Estimated by a model fitted to DFT

formula & symmetry & case & functional & migration barrier [eV] \\
\hline
HfO2 & P21/c & As migration by the vacancy mechanism, monoclinic, on O's site, paired with a vacancy of O, charge -1 & ML-estimated HSE06 & 3.37 \\